Output of a DFT surrogate for real and hypothetical materials (not first-principles results).

ML-r2SCAN+rVV10 predicts that amorphous In₀.₉₅Zr₀.₀₅O₁.₅₂₅ (remark: a learned potential made the glass) has a formation energy of -1.89 eV/atom.
ML-r2SCAN+rVV10 gives amorphous Al₀.₅₆Y₀.₃₉La₀.₀₅O₁.₅ (remark: a learned potential made the glass) a formation energy of -3.52 eV/atom.
ML-r2SCAN+rVV10 predicts that amorphous Si–C–H (64 at.% Si, 29 at.% C and 7 at.% H, density 2.199 g/cm³) (remark: a learned potential made the glass) has a formation energy of 0.29 eV/atom.
ML-r2SCAN+rVV10 predicts that amorphous Zr64Ta32Lu4 oxide (remark: a learned potential made the glass) has a formation energy of -3.46 eV/atom.